Neither calculated nor measured, every value below is a machine-learned model's estimate of what the named method would find. Some random noise has been added.

We consider Hf on Si's site next to Sc on Si's site in zinc-blende SiGe (F-43m, an ordered alloy), for which the estimated HSE06 E_b (neutral defects, positive = bound) is 0.52 eV.
For the incremental binding energy (separate cluster and interstitial minus the combined complex, all neutral) for the defect in germanium made by adding the Cr_i defect to a cluster of one As substituted next to a vacancy, the estimated HSE06 value is 3.13 eV.
Estimated HSE06 | Au on Si's site next to interstitial S in α-quartz SiO2 (P3221) | binding energy (positive if they attract) (between neutral defects) | about 3.5 eV
Density functional theory with estimated r²SCAN puts the segregation energy (dopant energy at the best interface site minus that inside the semiconductor) for an interface between RhSi and Ge (100) containing the Te-on-Ge substitution (remark: an idealized interface) at -1.98 eV.
As for the Ni (111)/ZnTiO3 (0001) interface with 13.5 B atoms per square nanometre (remark: not checked against measurements), the work of separation with estimated r²SCAN comes out at 1.93 J m-2.
If estimated r²SCAN is used for a film of V (110) on Zr-ended Zr2SnC (0001) with Al at an areal density of 6.1 nm^-2 at the interface (remark: not checked against measurements), the resulting work of separation (relaxed separated slabs minus the joined interface, per unit area, with the impurity on its preferred side) is 2.9 J m-2.
For an overlayer of Sn (100) on ZrN (001) with S at 6.7 atoms per nm² at the buried interface (remark: this method has passed no lab check, and failed one on pairs that react), we find the estimated r2SCAN+rVV10 interfacial work of separation to be 1.06 J m-2.
Note on VSi-ended V3Si (001) coated with Al3Sc (111), with 8.4e14 N atoms per square centimetre at the boundary (remark: not checked against measurements): impurity-modified work of separation with estimated r²SCAN is 2.15 J m-2.
Next is AgMg (110) bonded to Mg-ended MgB2 (0001) with H at an areal density of 13.4 nm^-2 in between (remark: this method has passed no lab check, and failed one on pairs that react), where estimated r2SCAN+rVV10 puts the interfacial work of separation (both surfaces relaxed, impurity retained by the one that binds it more strongly) at about 1.2 J m-2.
Using estimated r²SCAN, we find that the segregation energy (best interface site versus semiconductor bulk, negative values favour pile-up) for Sb occupying one Si site at the interface of YRh5 on Si (110) (remark: an idealized interface) is about -1.44 eV.
For a system consisting of the complex formed when one Ta atom in an interstitial position joins a dopant-vacancy complex of composition SV in diamond-cubic germanium (Fd-3m), the estimated HSE06 interstitial trapping energy (energy before capture minus energy after, neutral charge states throughout) is about 2.9 eV.
Note on an interstitial C atom placed at the Zn (hcp)-on-Si (111) interface (remark: an idealized interface): minimum segregation energy (interface minus semiconductor interior, at the most favourable site) with estimated r²SCAN is -1.16 eV.
Estimated r2SCAN+rVV10 | an overlayer of TiN (001) on PtSi (011) with an amount of S equivalent to 0.35 ML at the buried interface (remark: this method has passed no lab check, and failed one on pairs that react) | work of separation (relaxed, with the impurity staying on whichever surface gives the lower energy) | about 1.5 J m-2
Note on interstitial Hf at the Al2Hf2O7/Si (100) interface (remark: an idealized interface; a learned potential made the glass): minimum segregation energy (interface minus semiconductor interior, at the most favourable site) with estimated r²SCAN is -1.92 eV.
In estimated HSE06, the binding energy (positive if they attract) (between neutral defects) associated with La on Si's site next to interstitial Mn in zinc-blende SiGe (F-43m, an ordered alloy) is 2.1 eV.
Estimated segregation energy (dopant energy at the best interface site minus that inside the semiconductor) for interstitial H at the interface that Ge (110) forms with V3Ge (remark: an idealized interface) (estimated r²SCAN): -1.8 eV.
The estimated HSE06 data give the pairing energy (neutral defects, isolated defects minus complex) for a substitutional beryllium impurity at the silicon site paired with a substitutional bromine impurity at the silicon site in zinc-blende SiGe (modeled as an ordered alloy) as about 1.6 eV.
Checked the estimated HSE06 association energy (neutral pair from neutral constituents, positive means attraction) for the (C_O–Zn_i) defect complex in monoclinic gallia and got 2.0 eV.
